# Neural-network predictions for known or invented materials (not calculations)

We ran ML-r2SCAN on Y4SiVSe2 (space group P2/m) and found that its colour CIELAB (L*) is 67.